Estimated by a model fitted to DFT

estimated r²SCAN+rVV10 gives rhombohedral CaCO3(10-14) deposited on pyroxene-type BiGaO3(001) a work of separation of 0.88 J m-2.
estimated r²SCAN+rVV10 predicts that hexagonal Pm(0001) deposited on orthorhombic NiSi(111) has a work of separation of 3.47 J m-2.
estimated r²SCAN+rVV10 gives body-centered tetragonal In(101) deposited on cubic ScPd3(100) a work of separation of 2.97 J m-2.
estimated r²SCAN+rVV10 predicts that La(111) on top of Al-ended Ta2AlC(0001) (remark: this method has passed no lab check, and failed one on pairs that react) has a work of separation of 2.54 J m-2.
estimated r²SCAN+rVV10 gives hexagonal Ru2B3(10-12) deposited on rhombohedral CaCN2(01-12) (remark: this method failed a lab check: work of separation) a work of separation of 1.04 J m-2.
estimated r²SCAN+rVV10 predicts that La(111) on O-ended PdCoO2(0001) (delafossite structure) (remark: this method has passed no lab check, and failed one on pairs that react) has a work of separation of 5.15 J m-2.
estimated r²SCAN+rVV10 gives hexagonal Mg(10-11) deposited on cubic Li2Se(111) (remark: this method failed a lab check: work of separation) a work of separation of 0.32 J m-2.
estimated r²SCAN+rVV10 gives fcc Cu(110) deposited on α-MoGe2(100) a work of separation of 3.19 J m-2.
estimated r²SCAN+rVV10 gives L12 HfIr3(111) deposited on cubic LiBr(110) (remark: this method failed a lab check: work of separation) a work of separation of 0.82 J m-2.
estimated r²SCAN+rVV10 predicts that I4/mmm NbGa3(101) on Pbcn Mo2C(010) has a work of separation of 4.06 J m-2.
estimated r²SCAN+rVV10 predicts that hexagonal Ti2AlC(0001) deposited on orthorhombic La2TiO5(100) (remark: this method failed a lab check: work of separation) has a work of separation of 2.52 J m-2.
estimated r²SCAN+rVV10 gives hexagonal ZrNi3(0001) deposited on orthorhombic Ba2PdF6(100) (remark: this method failed a lab check: work of separation) a work of separation of 1.6 J m-2.
estimated r²SCAN+rVV10 predicts that orthorhombic NbB(010) deposited on cubic CdTe(110) (remark: this method failed a lab check: work of separation) has a work of separation of 2.14 J m-2.
estimated r²SCAN+rVV10 gives I4/mmm TaNi2(112) on Aea2 Si2CN4(100) (remark: this method failed a lab check: work of separation) a work of separation of 2.56 J m-2.
estimated r²SCAN+rVV10 predicts that C15 YPt2(110) deposited on rutile IrO2(100) has a work of separation of 3.89 J m-2.
estimated r²SCAN+rVV10 predicts that rock-salt ThP(100) deposited on fcc Rh(100) has a work of separation of 3.99 J m-2.
estimated r²SCAN+rVV10 gives Pm-3m LaZn(100) on Fd-3m YPt2(100) a work of separation of 3.09 J m-2.
estimated r²SCAN+rVV10 predicts that Fe(110) on top of YTaO4(010) (remark: this method failed a lab check: a work of adhesion's change between two substrates) has a work of separation of 1.09 J m-2.
estimated r²SCAN+rVV10 gives orthorhombic MgB4(100) deposited on cubic InP(111)A a work of separation of 0.95 J m-2.
estimated r²SCAN+rVV10 gives Cr(110) on top of BaWO4(101) (remark: this method failed a lab check: a work of adhesion's change between two substrates) a work of separation of 0.7 J m-2.
estimated r²SCAN+rVV10 predicts that AlB2-type YbSi2(11-20) deposited on hexagonal Dy(10-11) has a work of separation of 2.24 J m-2.
estimated r²SCAN+rVV10 gives fcc Cu(110) deposited on CsCl-type NdZn(110) a work of separation of 2.8 J m-2.
estimated r²SCAN+rVV10 predicts that C2/m CuAl(001) on I-4 Cu2ZnGeTe4(001) (remark: this method failed a lab check: work of separation) has a work of separation of 1.6 J m-2.
estimated r²SCAN+rVV10 gives Ce(001) on top of MgWO4(010) (remark: this method failed a lab check: a work of adhesion's change between two substrates) a work of separation of 1.97 J m-2.
estimated r²SCAN+rVV10 predicts that fcc Au(100) deposited on cubic TiW(100) [bcc (100)] has a work of separation of 3.93 J m-2.
estimated r²SCAN+rVV10 gives hcp Er(0001) deposited on hexagonal LaCu2(10-11) a work of separation of 2.29 J m-2.
estimated r²SCAN+rVV10 gives Sr(111) on top of Co-ended CoSi(111) (remark: this method has passed no lab check, and failed one on pairs that react) a work of separation of 2.17 J m-2.
estimated r²SCAN+rVV10 predicts that tetragonal YB4(100) deposited on L21 Co2FeAl(111) has a work of separation of 3.82 J m-2.
estimated r²SCAN+rVV10 gives hexagonal Re(10-11) deposited on tetragonal Mo5Ge3(110) a work of separation of 5.22 J m-2.
estimated r²SCAN+rVV10 predicts that R-3m RbTbS2(10-11) on Pmc21 AlGaN2(010) [wurtzite (10-10)] has a work of separation of 0.64 J m-2.
estimated r²SCAN+rVV10 gives orthorhombic Cu3Sn(001) deposited on cubic Ir(111) a work of separation of 3.31 J m-2.
estimated r²SCAN+rVV10 predicts that hexagonal Nb3S4(11-20) deposited on orthorhombic IrGe(001) has a work of separation of 1.45 J m-2.